Learned estimates of DFT results (not first-principles results)

ML-r²SCAN with HSE06 band edges run on copper dialuminide/AlGaN2(0001) interface (remark: this method failed a lab check) finished: hole barrier = 2.85 eV
ML-r²SCAN with HSE06 band edges run on Ta2Ni/silicon(111) interface, with segregated Pt (remark: this method failed a lab check) finished: hole barrier = 0.51 eV
ML-r²SCAN with HSE06 band edges run on niobium monosulfide/6H-SiC(0001) interface (remark: this method failed a lab check) finished: hole barrier = 2.58 eV
ML-r²SCAN with HSE06 band edges run on TaRu/diamond(111) interface (remark: this method failed a lab check) finished: hole barrier = 1.18 eV